Within ML-DFT-HSE06, CuSc$_{2}$O$_{3}$(TeO$_{3}$) (space group P-1) is found to have a predicted energy band gap of 3.14 eV.
Within ML-DFT-HSE06, MoAs$_{12}$SeO$_{23}$ (space group Pmmn) is found to have a predicted energy band gap of 2.99 eV.
Within ML-DFT-HSE06, Rb2SnBr2F2 (space group I4/mmm) is found to have a predicted energy band gap of 2.86 eV.
Within ML-DFT-HSE06, CaLa$_{2}$VO$_{6}$ (space group R-3) is found to have a predicted energy band gap of 2.87 eV.
K2ScPuTe4 (space group P2/m) was studied in ML-DFT-HSE06, where its predicted energy band gap equals 1.56 eV.
Within ML-DFT-HSE06, ZnTcCl$_{6}$ (space group C2/m) is found to have a predicted energy band gap of 2.90 eV.
InGa$_{3}$Sb$_{4}$ (space group C2) was studied in ML-DFT-HSE06, where its predicted energy band gap equals 0.69 eV.
antimony pentoxide (space group C2) was studied in ML-GW (G0W0 from HSE06), where its predicted energy band gap equals 3.43 eV.
Rb$_{8}$AlIn$_{3}$Te$_{6}$S$_{6}$ (space group Cm) was studied in ML-evGW0, where its predicted energy band gap equals 2.96 eV.
LiRaPO$_{4}$ (space group C2/m) was studied in ML-DD-RSH-CAM with spin-orbit coupling, where its predicted energy band gap equals 8.88 eV.
Within ML-DFT-HSE06, K$_{2}$SnSi$_{6}$O$_{15}$ (space group P-1) is found to have a predicted energy band gap of 6.24 eV.
RbAuTeSe$_{3}$ (space group P2$_{1}$/m) was studied in ML-DFT-HSE06, where its predicted energy band gap equals 0.76 eV.